Estimated by a model fitted to DFT

Calculations on a film of cubic V3Ge (100) on cubic CeO2 (111) with ML-estimated r²SCAN+rVV10 (remark: this method failed a lab check: work of separation) yield an ideal work of separation (W_sep) of 2.44 J/m².

Calculations on a film of orthorhombic Co2Si (101) on tetragonal ZrS (001) with ML-estimated r²SCAN+rVV10 yield an ideal work of separation (W_sep) of 2.29 J/m².

With ML-estimated r²SCAN+rVV10, we obtain for Pnma Ni3B(011) on Pm-3m TiTc(110) an ideal work of separation (W_sep) of 4.86 J/m².

Calculations on a film of rhombohedral Sr3P2O8 (01-12) on orthorhombic YAlO3 (001) with ML-estimated r²SCAN+rVV10 yield an ideal work of separation (W_sep) of 1.78 J/m².

Calculations on Pnnm PtGe2(110) on R-3m RbTmS2(10-14) with ML-estimated r²SCAN+rVV10 (remark: this method failed a lab check: work of separation) yield an ideal work of separation (W_sep) of 0.76 J/m².

With ML-estimated r²SCAN+rVV10, we obtain for Fd-3m ZrW2(100) on Pm-3n V3Si(100) an ideal work of separation (W_sep) of 5.37 J/m².

Calculations on a film of tetragonal Ti2N (110) on cubic TiC (100) with ML-estimated r²SCAN+rVV10 yield an ideal work of separation (W_sep) of 3.67 J/m².

Calculations on a film of orthorhombic TiSi (001) on D03 LaMg3 (100) with ML-estimated r²SCAN+rVV10 yield an ideal work of separation (W_sep) of 1.98 J/m².